Machine-learning estimates, not calculations

At the surrogate r2SCAN+rVV10 level, TiAl(110) grown on MnGa(001) shows a work of separation of 4.15 J/m2.
At the surrogate r2SCAN+rVV10 level, SrSnO3(001) grown on Sb2Se3(100) shows a work of separation of 0.62 J/m2.